Properties predicted by machine learning (not first-principles results):

Sr4IrAsO (I4mm), (110) surface, from the bulk band edges by ML-HSE06 hybrid DFT => valence band maximum below the vacuum level 2.6 eV
anti-CdI2-type Ta2C (0001)–Ag (001) interface by ML-r2SCAN+rVV10 (remark: this method failed a lab check) => separation work 3.3 J m-2
amorphous Al2O3-B2O3-SiO2 (36.1 mol% SiO2 and 27 mol% B2O3, balance Al2O3) by ML-r2SCAN with HSE06's shift (remark: a learned potential made the glass; this method failed a lab check) => estimated Tauc gap 6.7 eV
Ca2OH2 (Fddd) by ML-r2SCAN+rVV10 => B0 51 GPa
Mg0.5Hg0.5Te/GaSb, (110) orientation, at the in-plane lattice constant of CdSe0.5Te0.5 by ML-HSE06+SOC (remark: this method failed a lab check) => valence band lineup (Hg0.5Mg0.5Te measured from GaSb) -0.8 eV
In0.875Ga0.125As/In0.6875Al0.3125As0.875Sb0.125 on Al0.875Ga0.125Sb(001) by ML-HSE06+SOC (remark: this method failed a lab check) => valence band lineup (In0.875Ga0.125As measured from In0.6875Al0.3125As0.875Sb0.125) 0.0 eV
V5CuBiAg5Cs12Te24 (P1) by ML-HSE06 hybrid DFT => estimated band gap 0.7 eV
MnZr3Cs3F18 (P-6m2) by ML-HSE06 hybrid DFT => high-frequency dielectric constant ε∞ 2.2